Surrogate-model predictions

Ni2Si(101)/PtSb(10-10) interface / estimated r²SCAN+rVV10 / work of separation: 2.06 J/m²
W(110) on W-ended W2B(001) (CuAl2 structure) / estimated r²SCAN+rVV10 (remark: this method has passed no lab check, and failed one on pairs that react) / work of separation: 6.61 J/m²
Ag3Sn(100)/Y3Ge4(001) interface / estimated r²SCAN+rVV10 / work of separation: 1.61 J/m²
Pd13Te3(100)/BaHBr(001) interface / estimated r²SCAN+rVV10 (remark: this method failed a lab check: work of separation) / work of separation: 0.7 J/m²
Pd2B(110)/NbO(100) interface / estimated r²SCAN+rVV10 / work of separation: 3.14 J/m²
ZnSb2O6(100)/SiC2N4(100) interface / estimated r²SCAN+rVV10 / work of separation: 1.25 J/m²
P-3m1 Ta2C(0001) on Fd-3m HfW2(111) / estimated r²SCAN+rVV10 / work of separation: 6.75 J/m²
Nb2Se3(10-1)/HfO2(001) [Pbca] interface / estimated r²SCAN+rVV10 (remark: this method failed a lab check: work of separation) / work of separation: 0.45 J/m²